Predictions of a model fitted to DFT for known or invented materials (not calculations).

ML-HSE06 hybrid DFT run on ZnSiF6 [Cmcm] finished: high-frequency relative permittivity = 2.01
ML-r2SCAN meta-GGA run on LaSc2Zn3 [P4/mmm] finished: electrical resistivity at 300 K = 47 micro-ohm cm
ML-r²SCAN with HSE06 band edges run on ScPt/InP(110) (remark: this method failed a lab check) finished: electron Schottky barrier = 0.18 eV
ML-r²SCAN+rVV10 with HSE06 band edges run on Sn(101)/single-layer Bi2Te3 junction (remark: this method failed a lab check) finished: electron Schottky barrier = -0.65 eV
ML-r2SCAN meta-GGA run on Ni3Sb5Te [P2/m], nickel–antimony anti-site defect pair, charge: 0 finished: formation energy of a close antisite pair = 2.99 eV
ML-r²SCAN+rVV10 with HSE06 band edges run on Cmcm CrB(111) on R-3m NaTlO2(10-14) (remark: this method failed a lab check) finished: electron Schottky barrier = -0.53 eV
ML-r2SCAN meta-GGA run on CaWSnO5 [Pbam] finished: bulk modulus B_0 = 65 GPa
ML-r²SCAN+rVV10 run on ordered GaSb0.5P0.5 [I-42d], Va_Sb^0 defect, Sb-rich finished: formation energy E_f = 3.48 eV
ML-r2SCAN meta-GGA run on La2In4Ga2MoPt3 [P-4m2] finished: predicted E_gap = 0.00 eV
ML-r²SCAN+rVV10 with HSE06 band edges run on Sn(100)/orthorhombic perovskite-structured NaTaO3(001) finished: electron Schottky barrier = 0.07 eV
ML-HSE06 hybrid DFT run on Zn3O4 [I41/amd] finished: predicted E_gap = 1.65 eV
ML-r²SCAN+rVV10 run on LiGe3SbSe5 [R3m], Va_Se^0 defect, Se-rich finished: formation energy E_f = 1.78 eV
ML-r2SCAN meta-GGA run on ZrO2/crystalline TaBeN2 interface, with 2 interfacial O atoms per nm² (remark: a learned potential made the glass) finished: work of separation with slabs frozen at the interface geometry = 4.06 J/m²
ML-r²SCAN+rVV10 run on K2Te2 [Pbam], (110) surface plane, from the bulk band edges finished: ionization energy = 3.04 eV
ML-r²SCAN on a learned potential's paths run on Rb5TlF6 [C2/m], fluorine vacancy diffusion, ion charge: 2, path: the easiest finished: migration energy = 0.43 eV
ML-r2SCAN meta-GGA run on Ta3Ti6AlCuIr5 [R3m] finished: predicted E_gap = 0.00 eV
ML-r²SCAN+rVV10 run on ScPdSi2 [Amm2] finished: bare plasma frequency ω_pl = 4.20 eV
ML-r2SCAN meta-GGA run on Dy2Si2O7 [C2/m] finished: bulk modulus B_0 = 151 GPa
ML-r²SCAN and HSE06 run on Zn2MnSiSe4 [Pmn21] finished: high-frequency relative permittivity = 6.11
ML-r2SCAN meta-GGA run on TiAuIn [P-4m2], (113) surface plane finished: ionization energy = 4.34 eV
ML-r²SCAN on a learned potential's paths run on GeSi2 [Cmcm], silicon vacancy diffusion, path: the easiest finished: migration energy = 0.41 eV
ML-DFT (PBEsol) run on Cu3MgS8 [R-3], (0001) surface finished: work function φ = 5.41 eV
ML-r2SCAN meta-GGA run on Y2Rh4O9 [P-3c1], temperature: 300 finished: isotopically pure average lattice thermal conductivity at 300 K (r2SCAN, BTE) = 11.5 W/(m·K)
ML-r²SCAN+U+rVV10 run on WSF4 [Pca21] finished: predicted E_gap = 3.46 eV
ML-r²SCAN+rVV10 run on K4Rb2Sn6S9 [P1], Va_Rb^0 defect, Rb-rich finished: formation energy E_f = 3.25 eV
ML-r²SCAN+rVV10 run on NbVF10 [P-1], (01-4) surface plane, from the bulk band edges finished: ionization energy = 10.58 eV
ML-r²SCAN+rVV10 run on KHgBr3 [C2/c] finished: m_e* = 0.47 m0
ML-HSE06 + SOC run on In0.625Ga0.375As0.9375Sb0.0625/Hg0.375Cd0.625S heterostructure on a (110) InP substrate (remark: this method failed a lab check) finished: CBO (Hg0.375Cd0.625S relative to In0.625Ga0.375As0.9375Sb0.0625) = -0.22 eV
ML-DFT (PBEsol) run on TiNiPd2Pt2 [Pmc21] finished: G = 85 GPa
ML-r2SCAN meta-GGA run on K3AsO4 [Pnma], (010) surface plane, from the bulk band edges finished: ionization energy = 4.45 eV
ML-r2SCAN meta-GGA run on Rb5Te [P4/mmm] finished: predicted E_gap = 0.00 eV
ML-r2SCAN meta-GGA run on Sr2Zn2O2TeS [P3m1] finished: high-frequency relative permittivity = 4.92